Estimates from a network trained on simulations for known or invented materials:

compound & space group & system & theory & remark & result \\
\hline
Ba$_{4}$RbSiS$_{4}$ & I-4 & neutral S vacancy defect (VS), sulfur chemical potential at its upper limit & ML-DFT (r2SCAN) & - & formation energy 4.98 eV \\
AmSeS & P2$_{1}$/c & - & ML-DFT (r2SCAN) & without LO-TO splitting & highest zone-center phonon frequency 274 cm-1 \\
CrY/a-HfO$_{2}$, with 2 O/nm² at the interface & - & - & ML-DFT (r2SCAN) & a learned potential made the glass & unrelaxed work of separation 3.72 J/m² \\
ordered Mg$_{0.5}$Zn$_{0.5}$S & P3m1 & S on the Zn site (SZn) & ML-r2SCAN+rVV10 with HSE06 band edges & further charges may be stable & transition level above valence band (+1/0) 0.88 eV \\
In$_{0.8125}$Ga$_{0.1875}$As$_{0.6875}$P$_{0.3125}$–GaAs$_{0.5625}$Sb$_{0.4375}$ heterointerface, (110) orientation, at the in-plane lattice constant of GaAs & - & - & ML-HSE06+SOC & this method failed a lab check & electron barrier from the first layer into the second 0.44 eV \\
LaNb3In2C2 & P3m1 & - & ML-DFT (r2SCAN) & - & predicted band gap 0.00 eV \\
Ho$_{2}$CuO$_{4}$(114) slab & I4/mmm & from the bulk band edges & ML-DFT (r2SCAN) & 4f levels left out & ionization energy 5.72 eV \\
ordered CdTe$_{0.25}$S$_{0.75}$ & Pmn2$_{1}$ & at 300 kelvin & ML-r2SCAN+rVV10 & - & isotopically pure lattice thermal conductivity 4.1 W/(m K) \\
non-crystalline gallium-germanium-arsenic-selenium (18 at.% Ga, 17 at.% Ge, 9 at.% As and 56 at.% Se) & - & - & an ML model of a learned potential & - & density 4.51 g/cm³ \\
Cr3Y on amorphous HfO2 & - & - & ML-DFT (r2SCAN) & a learned potential made the glass; this method failed a lab check & effective work function 3.39 eV \\
Ca$_{0.5}$Pb$_{0.5}$GeO$_{3}$–Ba$_{0.5}$Ca$_{0.5}$Hf$_{0.75}$Ge$_{0.25}$O$_{3}$ heterointerface, (001) orientation, at the in-plane lattice constant of Ba$_{0.5}$Pb$_{0.5}$TiO$_{3}$ & - & - & an ML model of a dielectric-dependent hybrid+SOC & this method failed a lab check & hole barrier from the first layer into the second 1.25 eV \\
CrAl$_{2}$NiO$_{6}$ & C2/c & - & ML-hybrid DFT (HSE06) & - & predicted band gap 2.01 eV \\
largely disordered Hf$_{3}$Re/a-Al$_{2}$O$_{3}$ & - & - & ML-DFT (r2SCAN) & a learned potential made the glass; this method failed a lab check & effective work function 3.59 eV \\
GaZnPdBa & Cmce & - & ML-DFT (r2SCAN) & - & plasma frequency 3.69 eV \\
Mn$_{6}$Mg$_{6}$LaAs$_{9}$ & P-3m1 & - & ML-r2SCAN+rVV10 & - & bulk modulus 64 GPa \\
CaS(100) [Fm-3m]/FeBO$_{3}$(10-14) [R-3c] & - & - & ML-r2SCAN+rVV10 & this method failed a lab check & work of separation 0.66 J/m² \\
Sn$_{8}$CsTe$_{8}$S$_{8}$Cl$_{31}$ & P1 & - & ML-HSE06+D3 & - & predicted band gap 2.38 eV \\
non-crystalline Si$_{17.6}$La$_{11.4}$Sc$_{10.2}$O$_{47.5}$N$_{13.4}$ & - & - & ML-DFT (r2SCAN) & a learned potential made the glass & predicted gap with tail states 3.32 eV \\
ZnBeS2 & Cm & - & ML-DFT (r2SCAN) & - & mean linear thermal expansion at 300 K 7.4 ppm/K \\
Nb4AuC2 & Cmcm & (130) surface & ML-DFT (r2SCAN) & - & work function 4.20 eV \\
InVO4 & Cmcm & Ca on In's site & ML-r2SCAN with HSE06 band edges & further charges may be stable & transition level above valence band (0/-1) 0.91 eV \\
Ga$_{7}$Mn$_{9}$Ta$_{7}$SiGe$_{7}$ & R3m & - & ML-DFT (r2SCAN) & - & plasma frequency 1.80 eV \\
Ruddlesden–Popper Mn$_{2}$Ca$_{3}$O$_{7}$ & Cmc2$_{1}$ & - & ML-DFT (r2SCAN) & - & bulk modulus 166 GPa \\
Sn3Te2S & P-3m1 & - & ML-HSE06 with spin-orbit coupling & - & predicted band gap 0.00 eV \\